Formula & Symmetry & Case & Method & Lattice part of the thermal conductivity along c [W m-1 K-1] \\
\hline
Mg3Nd2Se6 & #146 & for T = 300 K & ML-r²SCAN+rVV10 & 1.33 \\